Neural-network predictions for real and hypothetical materials (not calculations).

We ran ML-r2SCAN on the Al2AcLaO6(100) surface (Fm-3m, #225) and found that its IP is 4.85 eV.

We ran ML-PBEsol on the Ga3O4(11-20) surface (P6_3mc, #186) and found that its IP is 6.04 eV.

We ran ML-r2SCAN on the ZrRb2P2(100) surface (Ibam, #72) and found that its IP is 2.41 eV.

When the Ag2Te(201) surface (P42_12, #90) is calculated with ML-r2SCAN+rVV10, the IP is 5.14 eV.